Approximate values: calculated results with some random noise added.

The value we adopt for the approximate PBE0 (1-/1+) transition level above the valence band of a substitutional Cl impurity at the O site paired with the O self-interstitial in α-Al2O3 (R-3c) is 4.46 eV.
Checked the approximate HSE06 (2-/0) transition level above the valence band for a substitutional Al impurity at the Hf site paired with a substitutional La impurity at the Hf site in HfO2 (Pca21) (remark: the host may rearrange around Al_Hf–La_Hf(0)) and got about 1.41 eV.
The approximate PBE0 functional places the (1+/2+) double donor level above the valence band for Mg on Si's site next to N on O's site in alpha-quartz SiO2 (P3221) (remark: Mg_Si–N_O can rearrange into a lower defect) at 2.6 eV.
For reference, the approximate HSE06 (2+/3+) triple donor level above the valence band for a substitutional Si impurity at the La site paired with the O self-interstitial in hexagonal La2O3 is about 0.7 eV.
Density functional theory with approximate HSE06 puts the (1-/0) acceptor level above the valence band for O vacancy in monoclinic ZrO2 (P21/c) at 4.93 eV.
Q: What is the approximate HSE06 (2+/3+) triple donor level above the valence band for a substitutional Hf impurity at the La site paired with a vacancy on the O sublattice in hexagonal La2O3 (P-3m1)? A: 4.2 eV.
With approximate r2SCAN, the (0/1+) donor level above the valence band for a substitutional Cu impurity at the Zn site in zincite (ZnO) is about -0.60 eV.
[approximate HSE06] The (0/1+) donor level above the valence band for a substitutional B impurity at the Al site paired with a vacancy on the N sublattice in wurtzite AlN (remark: B_Al–v_N can rearrange into a lower defect) is 4.46 eV.
Modelling a substitutional La impurity at the Al site paired with an interstitial Cu atom in α-Al2O3 (remark: the host may rearrange around La_Al–Cu_i(-1)) with approximate PBE0, one finds that the (1-/1+) transition level above the valence band is 7.35 eV.
